Estimates, from a fitted model

# ML-estimated Poisson's ratio; ML-estimated atomic volume [Å³]
RbDyP4O12, 0.23 13.92
LaBIr, 0.35 17.93
GaPb(CI)4, 0.30 31.5